Properties predicted by machine learning for real and hypothetical materials (not calculations):

crystal	symmetry	theory	remark	result
ZnMn<sub>3</sub>TaBa<sub>2</sub>O<sub>10</sub> (0001)	P-6, hexagonal	ML-r2SCAN+U+rVV10	-	E<sub>vac</sub> − E<sub>VBM</sub> 3.7 eV
Pbcn V2C(110) on F-43m GaAs(110)	-	ML-r2SCAN+rVV10	this method failed a lab check	work of separation per unit area 3.4 J m⁻²
ScMgTl<sub>2</sub>Se<sub>4</sub>	P2/m, monoclinic	ML-HSE06	-	estimated E<sub>g</sub> 0.0 eV
Zr<sub>2</sub>InN(0001) (P6<sub>3</sub>/mmc)/AlN(10-10) (P6<sub>3</sub>mc) contact	-	ML-r2SCAN+rVV10 with HSE06 band edges	this method failed a lab check	Schottky barrier height for electrons 2.4 eV
TiO2-ended BaTiO<sub>3</sub>(001) with a Re(0001) overlayer	-	ML-r2SCAN+rVV10 with HSE06 band edges	-	Schottky barrier height for electrons 0.1 eV
amorphous Fe85Ge15 oxide	-	ML-r2SCAN+rVV10	a learned potential made the glass	E 94 GPa
InSb(110) (F-43m)/BaGeF<sub>6</sub>(11-20) (R-3m) interface	-	ML-r2SCAN+rVV10	this method failed a lab check	work of separation per unit area 0.2 J m⁻²
BiYCaSrO<sub>6</sub>	Pc, monoclinic	ML-r2SCAN	without LO-TO splitting	maximum zone-center phonon frequency (no LO-TO splitting) 649 cm-1